Surrogate-model predictions

## Mo (100) [Im-3m]/Ir3Si4 (100) [Pnma] junction
surrogate r2SCAN+rVV10 results
separation work: 5.05 J m⁻²

## Mg (0001) [P63/mmc]/Cu2HgSiSe4 (110) [Pmn21] junction
surrogate r2SCAN+rVV10 results
remark: this method failed a lab check: work of separation
separation work: 0.84 J m⁻²

## Cmcm TaB(001) on Fm-3m PtIn2(110)
surrogate r2SCAN+rVV10 results
separation work: 2.99 J m⁻²

## TaSi2 (0001) [P6422]/LaSeF (10-14) [P63/mmc] junction
surrogate r2SCAN+rVV10 results
remark: this method failed a lab check: work of separation
separation work: 1.34 J m⁻²